Machine-learning estimates, not calculations

estimated HSE06 gives the C_Hf-Sn_Hf complex in baddeleyite-type HfO2 (remark: shallow levels aren't counted) a E(-2/-4) − E_VBM of 4.63 eV.